# Surrogate-model predictions for real and hypothetical materials (not first-principles results)

| Compound | Symmetry | System | Theory | Remark | (+1/0) defect level above the top of the valence band [eV] |
|---|---|---|---|---|---|
| MgHgCd2Se4 (magnesium mercury cadmium selenide) | I-42m, #121 | gadolinium on the mercury site (GdHg) | ML-HSE06 | further charges may be stable; 4f levels left out | 1.62 |
| Li5Mg2UAsS10 | P-4, #81 | molybdenum on the arsenic site (MoAs) | ML-DD-RSH-CAM | further charges may be stable | 1.45 |
| Te3Se3 | R3, #146 | fluorine on the selenium site (FSe) | ML-HSE06 | further charges may be stable | 0.57 |
| CuInO2 | R-3m | N on O's site | ML-HSE06 | further charges may be stable | 0.01 |